Machine-learning estimates, not calculations

compound; method; remark; work of separation [J/m²]
cubic BP(100)/tetragonal BAsO4(100) interface; ML-r2SCAN+rVV10; -; 2.47
W(111) [Pm-3n]/cubic Nb3Au(100) interface; ML-r2SCAN+rVV10; -; 5.59
orthorhombic NiSi(011)/cubic Li(100) interface; ML-r2SCAN+rVV10; -; 2.48
rhombohedral MgPSe3(0001)/orthorhombic InGaN2(010) [wurtzite (10-10)] interface; ML-r2SCAN+rVV10; -; 0.56
hexagonal AlN(10-10)/tetragonal BaS3(100) interface; ML-r2SCAN+rVV10; -; 0.76
rhombohedral Zr3O(10-11)/hexagonal ZrB2(11-20) interface; ML-r2SCAN+rVV10; -; 3.9
tetragonal CuBSe2(101)/orthorhombic SrCaSi(001) interface; ML-r2SCAN+rVV10; -; 1.58
orthorhombic Ca2Ge(001)/cubic InSb(111)A interface; ML-r2SCAN+rVV10; -; 1.32
cubic TiN(100)/orthorhombic TaNi3(001) interface; ML-r2SCAN+rVV10; -; 2.66
hexagonal Tc(10-11)/cubic YSe(100) interface; ML-r2SCAN+rVV10; -; 2.27
R3m InGaZnO4(11-20) on I4/mmm Sm2O2Te(103); ML-r2SCAN+rVV10; -; 1.36
rhombohedral PtCoO2(0001)/trigonal SrMg2N2(0001) interface; ML-r2SCAN+rVV10; this method failed a lab check: work of separation; 3.06
R-3 Y6WO12(11-20) on P63/mmc MoS2(0001); ML-r2SCAN+rVV10; -; 0.45
hexagonal Co(10-10)/cubic ZnSe(110) interface; ML-r2SCAN+rVV10; this method failed a lab check: work of separation; 1.47
CuAu(101)/wolframite-structured InTaO4(−111); ML-r2SCAN+rVV10; this method failed a lab check: a work of adhesion's change between two substrates; 0.96
Co(0001)/C(0001) (graphite type); ML-r2SCAN+rVV10; this method failed its lab check; 0.3
orthorhombic MoP2(010)/tetragonal NbIr(100) interface; ML-r2SCAN+rVV10; -; 3.27
cubic ScAl3(110)/monoclinic Cu6Sn5(100) interface; ML-r2SCAN+rVV10; -; 2.25
Fm-3m TiC(100) on Immm RbO(001); ML-r2SCAN+rVV10; this method failed a lab check: work of separation; 0.33
tetragonal Sn(110)/monoclinic SrAl4O7(110) interface; ML-r2SCAN+rVV10; this method failed a lab check: work of separation; 1.04
cubic LaPb3(111)/rhombohedral MgAl2Se4(0001) interface; ML-r2SCAN+rVV10; this method failed a lab check: work of separation; 0.35
hexagonal Ta5N6(10-10)/cubic Au(111) interface; ML-r2SCAN+rVV10; -; 2.95
Fd-3m LaNi2(110) on Fm-3m Ag(111); ML-r2SCAN+rVV10; -; 2.37
Fm-3m PtIn2(111) on Pnma SrRuO3(010); ML-r2SCAN+rVV10; -; 1.78